| Formula | Space group | Method | AU |
|---|---|---|---|
| Gd4GeTaN2 | P-6m2 | ML-r2SCAN meta-GGA | 0.16 |
| MgZrCr4Ni2Ag2 | #8 | ML-r2SCAN meta-GGA | 0.6 |
| CaMg5Pd2 | Immm | ML-r2SCAN meta-GGA | 1.0 |
| Hf2ScFe2Co4Ni5 | I4mm | ML-r2SCAN meta-GGA | 0.7 |